Estimates from a network trained on simulations for real and hypothetical materials (not simulated directly).

Crystal	Space group	System	Method	Remark	Result
amorphous silicon boron oxynitride (B/(Si+B) = 0.41, N/(N+O) = 0.29)	-	-	ML-r2SCAN+rVV10	a learned potential made the glass	mass density 2.23 g/cm^3
MoIr/AlN(0001) Schottky junction	-	-	ML-r2SCAN with HSE06 band edges	this method failed a lab check	Schottky barrier to the conduction band 3.18 eV
orthorhombic OsAs2(010)/cubic InP(100) heterostructure	-	-	ML-r2SCAN+rVV10 with HSE06 band edges	-	valence band discontinuity ΔEv (positive if higher in OsAs2) -0.05 eV
ML WSi2N4/Ti3C2Cl2 interface	-	-	ML-r2SCAN+rVV10 with HSE06 band edges	this method failed a lab check	Schottky barrier to the conduction band 1.90 eV
Cs2NbF6	C2/m	-	ML-r2SCAN and HSE06	-	ε(0) 6.9
lead disulfide	Fd-3m	H interstitial (H_{i})	ML-r2SCAN with HSE06 band edges	further charges may be stable	(+1/0) thermodynamic transition level above the valence band edge 1.03 eV
a-As0.16Te0.26Se0.58	-	-	ML-r2SCAN+rVV10	a learned potential made the glass	ΔE_form 0.04 eV/atom
Fm-3m VH2(111) on P-4m2 AlInAs2(100) [zincblende (110)]	-	-	ML-r2SCAN+rVV10 with HSE06 band edges	this method failed a lab check	Schottky barrier to the conduction band 0.42 eV
Be3Al on amorphous Al2O3	-	-	ML-DFT (r2SCAN)	a learned potential made the glass; this method failed a lab check	effective workfunction Φ_eff 3.62 eV
a-Ga0.14Ge0.14Sb0.25Te0.38Se0.09	-	-	ML-r2SCAN+D3	a learned potential made the glass	predicted band gap excluding tail states 1.10 eV
NaSbO3/SrHfO3 heterojunction, coherently strained to (001)-oriented PrScO3	-	-	an ML model of a dielectric-dependent hybrid+SOC	this method failed a lab check	valence band discontinuity ΔEv (positive if higher in NaSbO3) -0.12 eV
a-As0.25Sb0.09S0.66	-	-	ML-hybrid DFT (HSE06)	a learned potential made the glass	predicted band gap excluding tail states 2.50 eV
CsPdSi	Pnma	-	ML-DFT (r2SCAN)	-	E_f -0.28 eV/atom
BaTePS2	P-1	-	ML-DFT (r2SCAN)	-	isotropic average of the lattice thermal conductivity tensor at 300 K without isotopic disorder (phonon Boltzmann equation, r2SCAN meta-GGA) 0.81 W m⁻¹ K⁻¹
Rb2Ca2MgHgCl10	C2/c	-	ML-r2SCAN+rVV10	-	effective mass of holes 7.8 mₑ
amorphous As29Ga15Te31Se25	-	-	ML-hybrid DFT (HSE06)	a learned potential made the glass	predicted band gap excluding tail states 1.62 eV